Estimates from a network trained on simulations for materials that may not exist (not first-principles results).

We ran ML-r²SCAN on the neutral S vacancy ($\mathrm{V_{S}}$) in spinel AgInCr$_{4}$S$_{8}$ (S-rich) and found that its energy of formation is 2.63 eV.

We ran ML-r²SCAN on the neutral Hf vacancy ($\mathrm{V_{Hf}}$) in rhombohedral Hf$_{3}$Rh$_{8}$Cu (R3m, #160) (Hf-rich) and found that its energy of formation is 4.09 eV.

When a neutral Si vacancy in Y2PtSi3 (Fmmm) (Si-rich) is calculated with ML-r²SCAN, the energy of formation is 2.11 eV.

We ran ML-r²SCAN on the neutral Zn vacancy ($\mathrm{V_{Zn}}$) in tetragonal CoIr$_{2}$Zn (P4/mmm, #123) (Zn-rich) and found that its energy of formation is 1.99 eV.

We ran ML-r²SCAN on a neutral O vacancy in Sr4CuO5 (R-3m) (O-rich) and found that its energy of formation is 3.30 eV.

We ran ML-r²SCAN on a neutral N vacancy in Tb13Mo3N16 (Pm-3m) (N-rich) and found that its energy of formation is 1.62 eV.

We ran ML-r²SCAN on the neutral Ge vacancy ($\mathrm{V_{Ge}}$) in tetragonal SrMn$_{2}$GaGe (I4mm, #107) (Ge-rich) and found that its energy of formation is 2.60 eV.

We ran ML-r²SCAN on the neutral Dy vacancy ($\mathrm{V_{Dy}}$) in monoclinic Dy$_{6}$Ta$_{8}$AgRhAu$_{2}$ (Cm, #8) (Dy-rich) and found that its energy of formation is 2.89 eV.

We ran ML-r²SCAN on a neutral Y vacancy in YCo12 (I4/mmm) (Y-rich) and found that its energy of formation is 4.10 eV.

We ran ML-r²SCAN on the neutral Th vacancy ($\mathrm{V_{Th}}$) in monoclinic Th$_{2}$Cr$_{2}$Bi$_{2}$C$_{3}$ (P2/m, #10) (Th-rich) and found that its energy of formation is 4.69 eV.

When the neutral Ge vacancy ($\mathrm{V_{Ge}}$) in orthorhombic Sr$_{3}$GeO (Pnma, #62) (Ge-rich) is calculated with ML-r2SCAN+rVV10, the energy of formation is 3.56 eV.

When the neutral Ta vacancy ($\mathrm{V_{Ta}}$) in rhombohedral Ta$_{3}$Pt$_{4}$ (R$\bar{3}$, #148) (Ta-rich) is calculated with ML-r²SCAN, the energy of formation is 2.12 eV.

When the neutral Cd vacancy ($\mathrm{V_{Cd}}$) in hexagonal ordered NdCd$_{1.5}$Hg$_{1.5}$P$_{3}$ (P6$_{3}$/mmc, #194) (Cd-rich) is calculated with ML-r²SCAN, the energy of formation is 1.43 eV.

When the neutral As vacancy ($\mathrm{V_{As}}$) in orthorhombic Zn$_{4}$TiAs$_{4}$ (Cmcm, #63) (As-rich) is calculated with ML-r²SCAN, the energy of formation is 2.23 eV.

When the neutral Sc vacancy ($\mathrm{V_{Sc}}$) in tetragonal Sc$_{3}$S$_{4}$ (I4/mmm, #139) (Sc-rich) is calculated with ML-r²SCAN, the energy of formation is 3.22 eV.

We ran ML-r²SCAN on the neutral Se vacancy ($\mathrm{V_{Se}}$) in rhombohedral Li$_{8}$Ge$_{2}$Al$_{2}$Sb$_{2}$Se$_{5}$ (R$\bar{3}$m, #166) (Se-rich) and found that its energy of formation is 4.71 eV.